Rough figures, taken from calculations and perturbed at random

rutile TiO2, Mg substituting for Ti as a nearest neighbour of Ga at a site normally held by Ti by approximate HSE06 (remark: sensitive to the host's soft mode; Ga_Ti–Mg_Ti(0) may not be converged) → position of the 0/-3 level above the VBM 0.5 eV